Rough figures, taken from calculations and perturbed at random

## β-silicon nitride, C-Ti pair (C_Si–Ti_Si)
approximate DFT-HSE06 results
E(2-/3-) - E_VBM: 5.19 eV